Rough figures, taken from calculations and perturbed at random.

The predicted conduction band step from MoSi2N4 to BN for BN on MoSi2N4, using approximate r²SCAN+rVV10 with HSE06 band edges, is about 2.70 eV.
Applied to a ferroelectric orthorhombic zirconia (110)/iridium trifluoride (10-14) stack, approximate r²SCAN+rVV10 with HSE06 band edges gives the conduction band step from IrF3 to ZrO2 as about 1.00 eV.
[approximate r²SCAN] The migration barrier along [0 0 1] for silicon interstitial migration in α-quartz GeO2 (charge state +4) (remark: The lowest form's or the saddle's largest moves, in the smaller cell and then in HSE06, add up to over 0.8 Å, so HSE06's value is less sure) is about 1.54 eV.
With exchange and correlation described by approximate r²SCAN, the vacancy formation energy E_f for vacancy-assisted diffusion of substitutional vanadium on gold sites in Au is 1.13 eV.
Within the approximate r²SCAN+rVV10 with HSE06 band edges approximation, the valence band step from SnF4 to Bi2O2Se for a bismuth oxyselenide (101)/tin(IV) fluoride (001) stack takes the value 4.8 eV.
With the approximate r²SCAN (VASP, relaxed) functional, the E_seg relative to the bulk for P for Si in plane 3 (site 1, with 4 Si as neighbours) at a contact of amorphous Ni0.50Si0.50 on Si, sample 3 works out to -1.0 eV.
The value we adopt for the approximate r²SCAN+rVV10 with HSE06 band edges conduction band step from CdPSe3 to MoTe2 of MoTe2 on CdPSe3 is about 0.39 eV.
Next is Mg on Al's site next to Mg on Al's site in theta-Al2O3 (C2/m), where approximate r²SCAN puts the trap level E_t − E_v (0/1−) at 0.38 eV.
